Neural-network predictions for known or invented materials.

ReB2 on 3C-SiC(110) was studied in ML-r2SCAN with HSE06 band edges (remark: this method failed a lab check), where its n-type SBH equals 0.4 eV.